Neural-network predictions (not first-principles results)

When the PbTiO3/AgSbO3 heterojunction on a (001) LaAlO3 substrate is calculated with an ML model of a dielectric-dependent hybrid with spin–orbit coupling (remark: this method failed a lab check), the hole barrier from the first layer into the second is 0.6 eV.
When amorphous LaBaTiYOx (La:Ba:Ti:Y = 46:39:11:4) is calculated with ML-DFT-r2SCAN (remark: a learned potential made the glass), the static dielectric constant is 20.
We ran ML-r2SCAN+rVV10 on the (001) surface plane of Ge2Th5S7 (space group I4/mmm, no. 139) and found that its work function is 3.5 eV.
We ran ML-DFT-r2SCAN on amorphous Al51Bi49 oxide (remark: a learned potential made the glass) and found that its static dielectric constant is 17.
When a bilayer of ThLaTe6 is calculated with ML-r2SCAN+rVV10 (remark: this method failed a lab check), the work of separation is 0.36 J/m².
We ran ML-r2SCANh on Al2ScP3O12 (space group P63/m) (remark: without LO-TO splitting) and found that its highest zone-center phonon frequency is 1256 cm⁻¹.
When Sr2RuAgN (space group P4/mmm) is calculated with ML-DFT-r2SCAN, the bulk modulus is 70 GPa.
We ran ML-DFT-r2SCAN on Mg16B144PdN15 (space group R3m, no. 160) and found that its formation energy is -0.3 eV per atom.
When the (112) surface plane of Ti4IrCu (space group I422, no. 97) is calculated with ML-DFT-r2SCAN, the work function is 3.8 eV.
When the (01-12) surface of Y2ScFeTc6Os2 (space group P3m1) is calculated with ML-DFT-PBEsol, the surface energy is 2.5 J/m².
We ran ML-DFT-r2SCAN on Bi6Ti3TeO18 (space group P1, no. 1) and found that its mean electron effective mass is 1.3 electron masses.
When I4/mmm Ba2ZnN2(110) on Fm-3m Cs2TeCl6(110) is calculated with ML-r2SCAN+rVV10 (remark: this method failed a lab check), the work of separation is 0.5 J/m².